Estimates for ideal, clean interfaces

formula & theory & remark & work of separation [J/m2] \\
\hline
cubic Ag(110)/rhombohedral KErS$_2$(10$\bar{1}$4) & ML-r²SCAN+rVV10 & this method failed a lab check: work of separation & 0.95 \\
Ni(111) on B-terminated aluminium diboride-type HfB$_2$(0001) & ML-r²SCAN+rVV10 & this method has passed no lab check, and failed one on pairs that react & 5.24 \\
hexagonal Nb$_2$AlC(0001)/tetragonal AgInS$_2$(110) & ML-r²SCAN+rVV10 & this method failed a lab check: work of separation & 3.07 \\
hexagonal PtSn(10$\bar{1}$1)/orthorhombic CuSe$_2$(010) & ML-r²SCAN+rVV10 & - & 1.3 \\
hexagonal Sr(10$\bar{1}$1)/orthorhombic ScGe(111) & ML-r²SCAN+rVV10 & - & 1.25 \\
trigonal Ni$_2$In$_3$(0001)/cubic AlP(111)A & ML-r²SCAN+rVV10 & this method failed a lab check: work of separation & 1.68 \\
cubic Ti$_3$AlN(110)/cubic TiN(100) & ML-r²SCAN+rVV10 & - & 3.63 \\
TiAl(101) on O-terminated delafossite-type PtCoO$_2$(01$\bar{1}$1) & ML-r²SCAN+rVV10 & this method has passed no lab check, and failed one on pairs that react & 4.55 \\
W(100) [Pm$\bar{3}$n]/tetragonal Ti$_5$Te$_4$(100) & ML-r²SCAN+rVV10 & - & 1.87 \\
I4/mcm Fe2B(211) on Fm-3m Pt(111) & ML-r²SCAN+rVV10 & - & 4.73 \\
Fm-3m InTe(110) on Cmcm YGe3(010) & ML-r²SCAN+rVV10 & - & 1.65 \\
hexagonal Re(0001)/tetragonal TiAlN$_2$(110) [rock salt (100)] & ML-r²SCAN+rVV10 & - & 2.73 \\
hexagonal PtSn(10$\bar{1}$0)/tetragonal CuGaSe$_2$(110) & ML-r²SCAN+rVV10 & this method failed a lab check: work of separation & 1.18 \\
P63mc CdS(0001)A on P-3m1 CaZn2P2(0001) & ML-r²SCAN+rVV10 & - & 0.75 \\
Pmmn CuTe(001) on Im-3m Na(110) & ML-r²SCAN+rVV10 & - & 0.88 \\
Ba(110) on lithium metasilicate-type Li$_2$SiO$_3$(100) & ML-r²SCAN+rVV10 & this method failed a lab check: a work of adhesion's change between two substrates & 0.36 \\
tetragonal Nb$_3$B$_2$(110)/cubic Nb$_3$Ge(110) & ML-r²SCAN+rVV10 & - & 5.44 \\
cubic NbN(100)/tetragonal NbP(103) & ML-r²SCAN+rVV10 & - & 2.08 \\
hexagonal C(0001)/cubic HfN(100) & ML-r²SCAN+rVV10 & - & 0.79 \\
cubic PbS(111)/rhombohedral KNdS$_2$(10$\bar{1}$1) & ML-r²SCAN+rVV10 & - & 0.53 \\
cubic Co$_2$FeAl(111)/tetragonal InBi(001) & ML-r²SCAN+rVV10 & - & 2.26 \\
trigonal NiTe$_2$(0001)/cubic ThNiSn(100) & ML-r²SCAN+rVV10 & this method failed a lab check: work of separation & 1.44 \\
rhombohedral Bi(01$\bar{1}$2)/rhombohedral As(0001) & ML-r²SCAN+rVV10 & - & 0.39 \\
Ir(111) on KCl(110) (rock salt structure) & ML-r²SCAN+rVV10 & this method failed a lab check: a work of adhesion's change between two substrates & 0.55 \\